Properties predicted by machine learning (not calculations)

glassy Ta2O5–ZrO2–BaO (43.9 mol% Ta2O5, 38.8 mol% ZrO2, 17.3 mol% BaO) by ML-r2SCAN with HSE06's shift (remark: a learned potential made the glass; this method failed a lab check) -> estimated Tauc gap 4.83 eV
amorphous Zr56Ta19Mo15Al10 oxide by ML-r2SCAN with HSE06's shift (remark: a learned potential made the glass; this method failed a lab check) -> estimated Tauc gap 4.17 eV
glassy Nb2O5–Ta2O5 (95 mol% Nb2O5, 5 mol% Ta2O5) by ML-r2SCAN with HSE06's shift (remark: a learned potential made the glass; this method failed a lab check) -> estimated Tauc gap 4.14 eV
glassy As38Te11S51 (at.%) by ML-r2SCAN with HSE06's shift (remark: a learned potential made the glass; this method failed a lab check) -> estimated Tauc gap 1.56 eV
glassy Ga13Te73Se14 (at.%) by ML-r2SCAN with HSE06's shift (remark: a learned potential made the glass; this method failed a lab check) -> estimated Tauc gap 0.63 eV
glassy HfO2–La2O3–Ta2O5 (75.8 mol% HfO2, 18 mol% La2O3, 6.2 mol% Ta2O5) by ML-r2SCAN with HSE06's shift (remark: a learned potential made the glass; this method failed a lab check) -> estimated Tauc gap 5.25 eV
amorphous Si75P13Zn12 oxide by ML-r2SCAN with HSE06's shift (remark: a learned potential made the glass; this method failed a lab check) -> estimated Tauc gap 6.05 eV
glassy SiO2–Y2O3–B2O3 (63 mol% SiO2, 28.8 mol% Y2O3, 8.2 mol% B2O3) by ML-r2SCAN with HSE06's shift (remark: a learned potential made the glass; this method failed a lab check) -> estimated Tauc gap 6.40 eV